Task: estimate the ML-DFT-r2SCAN result for orthorhombic CaLa₄Ag₃BSb (Imma).
Answer: reflectivity at 450 nm 42.4 %

Q: What does ML-DFT-r2SCAN give for monoclinic Au₈ZnSn₂ (C2/m)?
A: The reflectivity at 450 nm is 69.0 %.